KPaSnSe2S2 (P1, no. 1)
functional: ML-r2SCAN and r2SCAN+rVV10
static dielectric constant κ: 18

Cs3H2Br (P2_1, no. 4)
functional: ML-r2SCAN and r2SCAN+rVV10
static dielectric constant κ: 7

PdSe2O5 (P3_112, no. 151)
functional: ML-r2SCAN and r2SCAN+rVV10
static dielectric constant κ: 7

Ag2ZnHfSe4 (I-4, no. 82)
functional: ML-r2SCAN and r2SCAN+rVV10
static dielectric constant κ: 9

Ca2ZnAsN (P2_1/m, no. 11)
functional: ML-r2SCAN and r2SCAN+rVV10
static dielectric constant κ: 17

MnThO3 (Cmcm, no. 63)
functional: ML-r2SCAN and PBEsol+U
static dielectric constant κ: 28

NaVSe2 (P21/m)
functional: ML-DFT (r2SCAN)
static dielectric constant κ: 18

NaLaO2 (I41md)
functional: ML-DFT (r2SCAN)
static dielectric constant κ: 19

β-lithium vanadyl arsenate
functional: ML-r2SCAN+U and HSE06
static dielectric constant κ: 10

CuNiO2 (C2/m, no. 12)
functional: ML-r2SCAN+U and HSE06
static dielectric constant κ: 10

Sm2(CN2)3 (C2/m)
functional: ML-DFT (r2SCAN)
static dielectric constant κ: 11

MgB24C4O (P-1, no. 2)
functional: ML-DFT (r2SCAN)
static dielectric constant κ: 10

KMn(SnO3)F (P-6c2)
functional: ML-r2SCAN+U and HSE06
static dielectric constant κ: 10

InGa2As3 (Cc, no. 9)
functional: ML-r2SCANh
static dielectric constant κ: 14

Ca4RhO6 (R-3c, no. 167)
functional: ML-PBEsol+U
static dielectric constant κ: 19

Ba3Bi2O6 (I4/mmm, no. 139)
functional: ML-DFT (r2SCAN)
static dielectric constant κ: 75